SrPd3Ge [Imma] by ML-r2SCAN -> elastic constant (C66) 26.6 GPa